# Output of a DFT surrogate for materials that may not exist (not first-principles results)

crystal, space group, functional, remark, result
strontium orthoplumbate, "Cmce, No. 64", ML-r2SCAN, without LO-TO splitting, top zone-centre optical mode 633 cm-1
monolayer PdSe2 on Ag(110), -, ML-r2SCAN+rVV10 with HSE06 band edges, this method failed a lab check, Φ_Bn 0.69 eV